## amorphous Ti51Nb37Si12 oxide
ML-r2SCAN+rVV10 results
remark: a learned potential made the glass
Young's modulus E: 90 GPa

## tetragonal CuGa$_3$As$_2$Te$_2$ (space group P$\bar{4}$m2), silicon-on-gallium substitution
ML-DD-RSH-CAM results
remark: further charges may be stable
ε(0/+) − E$_v$: 1.1 eV

## monoclinic ZnGa$_2$GeAsP$_3$ (space group Pm)
ML-HSE06 with spin-orbit coupling where it matters, over all directions results
conduction-band effective mass: 0.3 m₀

## triclinic Ba$_{12}$NiRu$_3$O$_{28}$ (space group P1), neutral oxygen vacancy defect, O-rich limit
ML-r2SCAN results
formation enthalpy: -0.1 eV

## cobalt-iron-tantalum amorphous alloy (44 at.% Co, 32 at.% Fe and 24 at.% Ta)
ML-r2SCAN results
remark: a learned potential made the glass
mass per unit volume: 11.3 g/cc

## amorphous gallium-silicon-arsenic (19 at.% Ga, 8 at.% Si and 73 at.% As)
ML-r2SCAN with HSE06's shift results
remark: a learned potential made the glass; this method failed a lab check
predicted Tauc gap energy E$_T$: 1.2 eV

## In2Te2O9 (space group P21/c)
ML-r2SCAN results
K$_0$: 140 GPa

## Ga(010)/LaAlO$_3$(11$\bar{2}$0) (rhombohedral perovskite structure) interface
ML-r2SCAN+rVV10 results
remark: this method failed a lab check
interface separation energy: 1.0 J/m²

## trigonal Sc$_2$IrO$_6$ (space group P321)
ML-r2SCAN+U and HSE06 results
low-frequency dielectric constant: 24

## CuAlO2 (space group P63/mmc), Mn on Al's site
ML-HSE06 results
remark: further charges may be stable
ε(0/+) − E$_v$: 0.6 eV

## cubic HfTi$_3$W$_2$Pt$_2$ (space group Pn$\bar{3}$m)
ML-r2SCAN results
elastic shear modulus: 101 GPa

## rhombohedral RbCuCl$_2$ (space group R$\bar{3}$m)
ML-r2SCAN results
optical dielectric constant calculated with r2SCAN: 2.4

## (012)-oriented orthorhombic Sr$_3$ZrSe$_5$ surface (space group Pmma)
ML-r2SCAN+rVV10 results
VBM depth below vacuum: 4.5 eV

## TaO$_2$(100) (P4$_2$/mnm)/BaS$_3$(001) (P$\bar{4}$2$_1$m) stack
ML-r2SCAN+rVV10 with HSE06 band edges results
remark: this method failed a lab check
electron barrier height: 0.8 eV

## trigonal Mn$_2$PbO$_6$ (space group P$\bar{3}$1m)
ML-r2SCAN+U results
K$_0$: 187 GPa

## triclinic Zr$_9$Ni$_6$AgSn$_9$Pt$_2$ (space group P$\bar{1}$)
ML-r2SCAN results
K$_0$: 131 GPa